Calculated results with some random noise added

Within approximate DFT-HSE06, a complex of a fluorine atom occupying an oxygen lattice site and a magnesium atom occupying an aluminum lattice site in theta-Al2O3 is found to have a transition level above valence band (+1/0) of 0.05 eV.